Surrogate-model predictions

[ML-estimated HSE06] β-Ga2O3, K on the Ga sublattice in the first coordination shell of a single Li interstitial (remark: shallow levels aren't counted): transition level above valence band (0/-1) = 1.18 eV
[ML-estimated HSE06] α-quartz SiO2, C occupying one O site next to one Sc atom in place of a host Si atom (remark: shallow levels aren't counted): transition level above valence band (-1/-2) = 5.6 eV
[surrogate HSE06] w-AlN, Hf on Al's site next to Na on Al's site: pair binding energy (Hf_Al(+1) + Na_Al(-1) → Hf_Al–Na_Al(0)) = 0.8 eV
[ML-predicted HSE06] baddeleyite (ZrO2), first-neighbour pair formed by Sn at a site normally held by Zr and the O_i defect: binding energy (positive if they attract) (Fermi level at mid-gap) = 0.08 eV
[ML-estimated HSE06] 4H-SiC, interstitial C beside Cd in place of one Si atom: binding energy (positive if they attract) (Fermi level at the valence band's top) = 1.89 eV
[ML-HSE06] monoclinic HfO2, Ag_Hf-Lu_Hf complex: binding energy (positive if they attract) (Ag_Hf(-2) + Lu_Hf(-1) → Ag_Hf–Lu_Hf(-3)) = -0.19 eV
[ML-HSE06] θ-Al2O3, complex of C substituting for O and a vacancy on the Al site: binding energy of the complex formed via C_O(+3) + v_Al(-1) → C_O–v_Al(+2) = 6.93 eV